This document contains no calculations or measurements, only machine-learned estimates of what each named method would give. Some random noise has been added.

We report the ML-estimated r2SCAN relaxed separation energy per unit area for Zn(0001) on HfSi(111) (FeB structure) with 3.1 O atoms per square nanometre between them (remark: not checked against measurements) as 1.06 J/m2.
Note that the ML-estimated r2SCAN segregation energy (minimum dopant energy over interface sites minus its energy within the semiconductor) for the In_Si substitutional defect at the interface that SiGe(110) forms with IrGe (remark: an idealized interface) is -0.55 eV.
This section concerns an interstitial Ni atom at the plane of contact between Zr2Si and Si(111) (remark: an idealized interface), whose interface segregation energy (lowest-energy interface site minus semiconductor bulk site) in ML-estimated r2SCAN is -1.0 eV.
The ML-estimated r2SCAN+rVV10 prediction for the interfacial work of separation (both surfaces relaxed, impurity retained by the one that binds it more strongly) of the RuAl(110)/Sr-ended orthorhombic perovskite-type SrHfO3(101) stack with an amount of Mn equivalent to 0.15 ML between the layers (remark: this method failed a lab check: a work of adhesion's change between two substrates) is about 1.80 J/m².
The ML-estimated r2SCAN+rVV10 functional places the relaxed work of separation (cost per unit area of detaching the film, with the impurity on the more favourable face) for the W(110)/WC-ended ζ-Fe2N-type W2C(110) junction incorporating 1.1e15 F atoms per square centimetre (remark: this method has passed no lab check, and failed one on pairs that react) at 1.3 J/m².
Going by ML-estimated r2SCAN, the dopant segregation energy for substitutional In on the Si site at the plane of contact between W and Si(111) (remark: an idealized interface) should be -0.82 eV.
The entry for Sn at a site normally held by B next to one Cl atom in an interstitial position in BN (P63/mmc) records the ML-estimated HSE06 pair binding strength (energy by which the neutral pair lies below its separate neutral constituents) as 3.7 eV.
We consider Be at a site normally held by Si at the interface of Si(001) with an overlayer of Sc3Si5 (remark: an idealized interface), for which the ML-estimated r2SCAN interfacial segregation energy (energy at the preferred interface site, taking the semiconductor interior as zero) is -2.8 eV.
The ML-estimated r2SCAN result for the solute segregation energy (energy with the dopant at its preferred interface site less that with it in the semiconductor) of Al occupying one Si site in the interfacial region of amorphous Al0.6Nd0.4O1.5/Si(001) (remark: an idealized interface; a learned potential made the glass) is -1.3 eV.
Applied to an extra vanadium atom between lattice sites sitting between the YZn3 film and the Si(110) surface (remark: an idealized interface), ML-estimated r2SCAN gives the interfacial segregation energy (energy at the preferred interface site, taking the semiconductor interior as zero) as about -1.70 eV.
